* β-Al0.25Ga1.75O3/β-Al0.75In0.5Ga0.75O3 on β-Al0.5Ga1.5O3(010): an ML model of a dielectric-dependent hybrid with spin–orbit coupling (remark: this method failed a lab check) hole barrier from the first layer into the second -0.06 eV
* film of hexagonal CdS(11-20) on cubic CoSi(111): ML-r2SCAN+rVV10 (remark: this method failed a lab check) work of separation 1.64 J/m²
* amorphous Zn65Mg35 oxide: ML-r2SCAN with HSE06's shift (remark: a learned potential made the glass; this method failed a lab check) predicted Tauc gap 2.61 eV
* monoclinic Sc6(CN2)3N4 (C2/m): ML-HSE06 predicted band gap 2.43 eV
* monoclinic KInGa2I4 (P2/m): ML-HSE06 predicted band gap 1.94 eV
* NaMgIrF8 (C2/m), (310) surface, from the bulk band edges: ML-HSE06 ionization potential 9.32 eV
* ErZn12 in contact with InAs(001): ML-r2SCAN with HSE06 band edges (remark: this method failed a lab check; 4f levels left out) electron barrier -0.48 eV
* amorphous As48Sc37Sr15 oxide: ML-HSE06 (remark: a learned potential made the glass) predicted gap with tail states 4.91 eV
* monoclinic K2Cr3O10 (P2_1/c), (0 1 0) surface: ML-r2SCAN ionization potential 7.49 eV
* P63mc ZnO(11-20) on R-3m YOF(0001): ML-r2SCAN+rVV10 with HSE06 band edges valence offset (film less substrate) 0.64 eV
* rhombohedral CaAl3 (R-3m), (01-12) surface: ML-r2SCAN surface energy 0.87 J/m2
* trigonal HfNbGaC (P-3m1), (11-20) surface: ML-r2SCAN work function 3.54 eV
* orthorhombic Zn3GeO4 (P2_12_12_1): ML-r2SCAN bulk modulus 71 GPa
* V(AsSe3)(Se2) (Cc): ML-r2SCAN electronic permittivity 8.2
* NaSrNpGeS5 (P-1), Sr on Ge's site, in the growth that favours it most: ML-r2SCAN+rVV10 with HSE06 band edges (remark: further charges may be stable) formation energy with Fermi level in mid gap 2.55 eV
* Sc2SnS4 (Cmcm), Sb on Sn's site: ML-HSE06 (remark: further charges may be stable) transition level above valence band (+1/0) 1.07 eV
* TiNi3 in contact with BP(001): ML-r2SCAN with HSE06 band edges (remark: this method failed a lab check) electron barrier 1.19 eV
* cubic Ta4CO3 (Pm-3m), O vacancy hopping, path: the easiest: ML-r2SCAN on a learned potential's paths migration barrier 1.84 eV
* amorphous Sb50Cu18Ge3Te29: ML-r2SCAN (remark: a learned potential made the glass) static dielectric constant 38.0
* triclinic C2H18CoN2O12S2 (P-1), (0 0 1) surface, from the bulk band edges: ML-r2SCAN+U ionization potential 6.02 eV
* tetragonal ordered ZnS0.75Se0.25 (I-42m): ML-r2SCAN+rVV10 shear modulus 33.6 GPa
* triclinic C14H15F6IrO (P-1), (0 1 1) surface, from the bulk band edges: ML-HSE06 ionization potential 5.82 eV
* hexagonal Mo2VCo3 (P6_3/mmc): ML-r2SCAN shear modulus 108 GPa
* P4/nmm BiOCl(001) on P63/mmc InGaO3(0001): ML-r2SCAN+rVV10 (remark: this method failed a lab check) work of separation 0.29 J/m²